Neural-network predictions for possibly hypothetical materials (not first-principles results):

amorphous MgZnO2 on Si; ML-r²SCAN with hybrid band edges (remark: a learned potential made the glass; this method failed a lab check); conduction band lineup (MgZnO$_2$ measured from Si): 0.0 eV
amorphous Zr$_{0.6}$Sc$_{0.4}$O$_{1.8}$/4H-SiC stack; ML-r²SCAN with hybrid band edges (remark: a learned potential made the glass; this method failed a lab check); conduction band lineup (Zr$_{0.6}$Sc$_{0.4}$O$_{1.8}$ measured from 4H-SiC): 0.4 eV
amorphous La$_{0.6}$P$_{0.4}$O$_{1.16}$N$_{0.5}$/GaN stack; ML-r²SCAN with hybrid band edges (remark: a learned potential made the glass; this method failed a lab check); conduction band lineup (La$_{0.6}$P$_{0.4}$O$_{1.16}$N$_{0.5}$ measured from GaN): 2.2 eV
amorphous Hf$_{0.9}$Sr$_{0.1}$O$_{1.9}$/GaN stack; ML-r²SCAN with hybrid band edges (remark: a learned potential made the glass; this method failed a lab check); conduction band lineup (Hf$_{0.9}$Sr$_{0.1}$O$_{1.9}$ measured from GaN): 2.0 eV
amorphous TaO$_{1.52}$N$_{0.65}$/1L-WS$_2$ stack; ML-r²SCAN with hybrid band edges (remark: a learned potential made the glass; this method failed a lab check); conduction band lineup (Ta$_1$O$_{1.52}$N$_{0.65}$ measured from WS$_2$): 0.3 eV
amorphous Ta$_{0.7}$Al$_{0.3}$O$_{2.2}$/Ga$_2$AsSb stack; ML-r²SCAN with hybrid band edges (remark: a learned potential made the glass; this method failed a lab check); conduction band lineup (Ta$_{0.7}$Al$_{0.3}$O$_{2.2}$ measured from Ga$_2$AsSb): 1.8 eV
amorphous Hf0.8Al0.2O1.9 on SiGe; ML-r²SCAN with hybrid band edges (remark: a learned potential made the glass; this method failed a lab check); conduction band lineup (Hf$_{0.8}$Al$_{0.2}$O$_{1.9}$ measured from SiGe): 2.1 eV
amorphous Er2Zr2O7 on 4H-SiC; ML-r²SCAN with hybrid band edges (remark: a learned potential made the glass; this method failed a lab check; 4f levels left out); conduction band lineup (Er$_2$Zr$_2$O$_7$ measured from 4H-SiC): 0.3 eV